Task: estimate the ML-DFT (r2SCAN) result for I solute in Cu at 400 K.
Answer: grain boundary segregation free energy -1.32 eV

Q: What does ML-r²SCAN+rVV10 give for LiY2Sc2Ag3Se8 (Cm) (at 300 K)?
A: The isotope-pure lattice thermal conductivity (LTC) is 0.80 W/(m K).

Task: estimate the ML-HSE06 + SOC result for In0.5Al0.1875Ga0.3125As/Ge grown on AlAs(001) (remark: this method failed a lab check).
Answer: VBO (In0.5Al0.1875Ga0.3125As relative to Ge) -0.52 eV

Task: estimate the ML-r²SCAN+rVV10 result for Rb3LiMg2Zn2As4 (P-1, No. 2).
Answer: ΔHf -0.70 eV per atom

Task: estimate the ML-DFT (r2SCAN) result for Sc2TiZn3 (P4/mmm, No. 123).
Answer: predicted Eg 0.00 eV

Task: estimate the ML-DFT (r2SCAN) result for Rb3K5H8 (R-3m, No. 166).
Answer: predicted Eg 3.40 eV

Task: estimate the ML-r²SCAN+rVV10 result for KTlGa2Cl8 (R-3, No. 148).
Answer: hole effective mass mh* 7.2 m₀

Task: estimate the ML-DFT (r2SCAN) result for TlAc(IrO3)2 (C2/c, No. 15).
Answer: hole effective mass mh* 2.46 m₀